Values estimated by a neural network for real and hypothetical materials (not first-principles results):

## (11-21) Ce4Zr15Ge20 surface (P-6m2)
ML-r²SCAN results
surface energy σ: 1.41 J/m²